Estimated by a model fitted to DFT

Fd-3m LaPt2(110) on Pnma PtSi(101) / ML-predicted r2SCAN+rVV10 / work of separation (WoS) 3.11 J/m^2
orthorhombic CsO(011)/scheelite-type CaZnF₄(101) / ML-predicted r2SCAN+rVV10 / work of separation (WoS) 0.56 J/m^2
Pd(001) on NiGe(210) (MnP structure) / ML-predicted r2SCAN+rVV10 (remark: this method has passed no lab check, and failed one on pairs that react) / interfacial cleavage energy 3.45 J/m^2
rhombohedral Ti₅Al₂C₃(0001)/tetragonal ZnCN₂(110) / ML-predicted r2SCAN+rVV10 (remark: this method failed a lab check: work of separation) / work of separation (WoS) 2.15 J/m^2